Estimates for ideal, clean interfaces

ML-r2SCAN+rVV10 predicts that Al(111)/Ti-ended tetragonal perovskite-structured PbTiO3(100) (remark: this method failed a lab check: a work of adhesion's change between two substrates) has an interface separation energy of 1.27 J m⁻².

ML-r2SCAN+rVV10 predicts that TiAl3(001) grown on LaTaO4(100) (remark: this method failed a lab check: work of separation) has a work of separation per unit area of 1.43 J m⁻².

ML-r2SCAN+rVV10 predicts that FeF2(110) grown on Cu2HgSiS4(110) has a work of separation per unit area of 0.55 J m⁻².

ML-r2SCAN+rVV10 predicts that PdSi(101) grown on Mn2Au(110) has a work of separation per unit area of 2.47 J m⁻².

ML-r2SCAN+rVV10 predicts that Er2O2Se(0001) grown on ZnTiO3(0001) has a work of separation per unit area of 1.11 J m⁻².

ML-r2SCAN+rVV10 predicts that Pm-3m MgAg(110) on P63/mmc Co(10-10) has a work of separation per unit area of 2.66 J m⁻².

ML-r2SCAN+rVV10 predicts that P-43m Cu3VSe4(100) on I-4 Cu2ZnSnS4(001) has a work of separation per unit area of 1.27 J m⁻².

ML-r2SCAN+rVV10 gives F-43m ErNiSb(110) on P42/mnm MgH2(110) a work of separation per unit area of 1.24 J m⁻².

ML-r2SCAN+rVV10 gives Hf3Ge2(110) grown on SrF2(111) (remark: this method failed a lab check: work of separation) a work of separation per unit area of 0.98 J m⁻².

ML-r2SCAN+rVV10 gives BaNb7O9(001) grown on Ti(10-10) a work of separation per unit area of 2.93 J m⁻².

ML-r2SCAN+rVV10 predicts that Sr(0001) grown on TiIr3(111) has a work of separation per unit area of 2.64 J m⁻².

ML-r2SCAN+rVV10 predicts that LaZn(100) grown on ZrPtGe(100) has a work of separation per unit area of 3.15 J m⁻².

ML-r2SCAN+rVV10 predicts that Fm-3m PbS(110) on I-42d CuGaTe2(110) has a work of separation per unit area of 0.83 J m⁻².

ML-r2SCAN+rVV10 gives Hf3AlN(010) grown on NaCl(110) (remark: this method failed a lab check: work of separation) a work of separation per unit area of 0.87 J m⁻².

ML-r2SCAN+rVV10 gives ZrN(100) grown on ScB2(10-11) a work of separation per unit area of 1.97 J m⁻².

ML-r2SCAN+rVV10 gives TaSe3(10-1) grown on SrSn2As2(0001) a work of separation per unit area of 0.28 J m⁻².

ML-r2SCAN+rVV10 gives TaN(10-10) (P-6m2) grown on Cr(111) a work of separation per unit area of 3.31 J m⁻².

ML-r2SCAN+rVV10 gives TaRu(101) grown on ErAs(100) a work of separation per unit area of 2.5 J m⁻².

ML-r2SCAN+rVV10 predicts that Nb3B2(111) grown on ZrNi3(10-10) has a work of separation per unit area of 4.9 J m⁻².

ML-r2SCAN+rVV10 gives ScGe(111) grown on NdNbO4(010) (remark: this method failed a lab check: work of separation) a work of separation per unit area of 1.17 J m⁻².

ML-r2SCAN+rVV10 gives ScSe(100) grown on ZnCN2(110) (remark: this method failed a lab check: work of separation) a work of separation per unit area of 0.77 J m⁻².

ML-r2SCAN+rVV10 gives NiS(10-11) grown on SrAg5(0001) a work of separation per unit area of 1.89 J m⁻².

ML-r2SCAN+rVV10 gives TiGa3(112) grown on SrCu2O2(100) (remark: this method failed a lab check: work of separation) a work of separation per unit area of 1.75 J m⁻².

ML-r2SCAN+rVV10 predicts that ScNi2(100) grown on TiSb2(110) has a work of separation per unit area of 3 J m⁻².

ML-r2SCAN+rVV10 predicts that P6/mmm LaGa2(10-11) on P-3m1 TiTe2(0001) has a work of separation per unit area of 0.88 J m⁻².

ML-r2SCAN+rVV10 gives Nb5N6(0001) grown on t-HfO2(100) (remark: this method failed a lab check: work of separation) a work of separation per unit area of 2.1 J m⁻².

ML-r2SCAN+rVV10 gives P4/mmm Ba2Nb5O9(001) on C2/m Ga4GeO8(001) (remark: this method failed a lab check: work of separation) a work of separation per unit area of 1.48 J m⁻².

ML-r2SCAN+rVV10 predicts that Bi4Si3O12(110) grown on Lu2Sn2O7(110) has a work of separation per unit area of 0.88 J m⁻².

ML-r2SCAN+rVV10 gives TiO(20-1) grown on Pt(111) a work of separation per unit area of 4.25 J m⁻².

ML-r2SCAN+rVV10 gives Fm-3m Ac(110) on Pnma NiGe(101) a work of separation per unit area of 2.62 J m⁻².

ML-r2SCAN+rVV10 predicts that CrB4(100) grown on CoSn(10-10) has a work of separation per unit area of 4.11 J m⁻².

ML-r2SCAN+rVV10 gives Tl(10-11) grown on Hf(0001) a work of separation per unit area of 2.19 J m⁻².